Approximate values from a learned model for possibly hypothetical materials (not first-principles results).

CuPt3Si2 (No. 44) / ML-r2SCAN meta-GGA / energy of formation -0.6 eV per atom